Approximate values: calculated results with some random noise added.

In the case of Pm-3m TbZn(110) on P-3m1 CaZn2P2(0001) (remark: this method failed a lab check: work of separation), the work per unit area to separate the interface into two free surfaces from approximate r2SCAN+rVV10 is about 1.32 J/m^2.
For the work per unit area to separate the interface into two free surfaces of Pm-3m MgAu(100) on P42/mnm ZnSb2O6(100) (remark: this method failed a lab check: work of separation), approximate r2SCAN+rVV10 yields about 2.95 J/m^2.
Within approximate r2SCAN+rVV10, the reversible work per unit area to separate the interface into two free surfaces for the interface between Cu(111) and rutile-structured SiO₂(110) (remark: this method failed a lab check: a work of adhesion's change between two substrates) comes to 0.4 J/m^2.
For fluorite CaF₂(111)/cubic BAs(110), we find the approximate r2SCAN+rVV10 work per unit area to separate the interface into two free surfaces to be about 0.9 J/m^2.
Approximate r2SCAN+rVV10 work per unit area to separate the interface into two free surfaces for tetragonal PdSe(001)/cubic InP(100): 1.63 J/m^2.
Going by approximate r2SCAN+rVV10, the reversible work per unit area to separate the interface into two free surfaces for the interface between Sb(0001) and CoSi₂(110) should be about 1.35 J/m^2.
Using approximate r2SCAN+rVV10, we find that the reversible work per unit area to separate the interface into two free surfaces for the interface between Rh(001) and V-terminated V₃Si(001) (remark: this method failed its lab check) is about 6.32 J/m^2.
Modelling fcc Pd(111)/orthorhombic Ti₆Ge₅(110) with approximate r2SCAN+rVV10, one finds that the work per unit area to separate the interface into two free surfaces is about 4.78 J/m^2.
Question: For cubic SrN₂O₆(111)/cubic HfO₂(111), what is the work per unit area to separate the interface into two free surfaces in approximate r2SCAN+rVV10? Answer: 1.13 J/m^2.
The work per unit area to separate the interface into two free surfaces that approximate r2SCAN+rVV10 assigns to hexagonal BN(0001)/cubic CsAu(110) is about 0.24 J/m^2.
The approximate r2SCAN+rVV10 number for the work per unit area to separate the interface into two free surfaces of zinc-blende AlSb(110)/proustite Ag₃AsS₃(11-20) is 0.6 J/m^2.
Modelling P-4m2 CdZnTe2(100) [zincblende (110)] on P-43m Cu3NbSe4(110) with approximate r2SCAN+rVV10, one finds that the work per unit area to separate the interface into two free surfaces is 0.53 J/m^2.
Approximate r2SCAN+rVV10 work per unit area to separate the interface into two free surfaces for cubic LaS(100)/PbFCl-type LaSF(001) (remark: this method failed a lab check: work of separation): about 1.22 J/m^2.
The reversible work per unit area to separate the interface into two free surfaces for Pt(001) on TaN(10−10) (tungsten carbide structure) (remark: this method failed its lab check), according to approximate r2SCAN+rVV10, is 2.25 J/m^2.
